Within ML-r2SCAN with spin–orbit coupling, K$_{3}$Ba$_{2}$PaTe$_{6}$ (C2/m, #12) is found to have a valence-band spin splitting of 0.00 meV.
Ba2OS (Pmmn) was studied in ML-r2SCAN+rVV10, where its F$_{vib}$(100 K) equals 22.9 meV atom⁻¹.
Within ML-r2SCAN, Ti$_{5}$SnV$_{4}$ (P4/mmm, #123) is found to have a C$_{abs}$/V of a small sphere in water (400–700 nm) of 10.7 μm²/μm³.
BaSr2MgS4 (P-31m) was studied in ML-r2SCAN and r2SCAN+rVV10, where its RI equals 2.12.